# Machine-learning estimates for materials that may not exist

ML-r2SCAN+rVV10 with HSE06 band edges run on zircon-type HfSiO4(101)/trigonal ZrSe2(0001) heterostructure finished: valence band offset (film relative to the substrate) = -0.97 eV
ML-DFT-r2SCAN run on LaIr2–GaN(0001) interface finished: areal energy density of the interface = 1.29 J m⁻²
ML-DFT-r2SCAN run on Rh3Sn9Y2 [Pm-3m] finished: average linear thermal expansion coefficient at 300 K = 14.4 ppm/K
ML-DFT-HSE06 run on BaYGaO4 [I4mm] finished: high-frequency dielectric constant = 3.98
ML-r2SCAN+rVV10 run on SrLaCuS3 [Pnma], (012) surface finished: surface formation energy = 0.80 J m⁻²
ML-r2SCAN+rVV10 on a learned potential's paths run on AgTbBaTe3 [Cmcm], migration of the Ag vacancy, ion charge: 1, path: the easiest finished: diffusion barrier = 1.42 eV
ML-G0W0 with spin-orbit coupling run on Cd2Si2SbP3 [C2] finished: predicted energy band gap = 1.64 eV
ML-r2SCAN+rVV10 run on Cr(110) on ZrSi(210) (remark: this method failed a lab check) finished: W_sep = 3.46 J m⁻²
ML-DFT-r2SCAN run on GaMgON [Pca21] finished: effective mass of electrons = 0.269 mₑ
ML-r2SCAN+U run on Co3AgF7 [Cc] finished: effective hole mass = 14.7 mₑ
ML-r2SCAN+rVV10 run on Cu32Ge3Pb9(0 1 0) surface [I222] finished: work function = 4.29 eV
ML-r2SCAN+rVV10 run on amorphous silicon-carbon-hydrogen (43 at.% Si, 37 at.% C and 20 at.% H, mass density 1.987 g cm⁻³) (remark: a learned potential made the glass) finished: elastic modulus (E) = 114 GPa
ML-DD-r2SCANH with spin-orbit coupling run on MgNa2SiO4 [P2/m] finished: predicted energy band gap = 8.26 eV
ML-r2SCAN+rVV10 run on Mo11Be5Na6C22 [P-42m] finished: bulk modulus B = 129 GPa
ML-DFT-HSE06 run on Cs2TiO8P2 [P212121], antisite Cs on the P sublattice (Cs_P) (remark: further charges may be stable) finished: donor level (0/+) above E_v = 1.86 eV
ML-DD-RSH-CAM run on Ba₂InSe₅Tb [#36], terbium-on-indium antisite defect (remark: further charges may be stable; 4f levels left out) finished: donor level (0/+) above E_v = 0.28 eV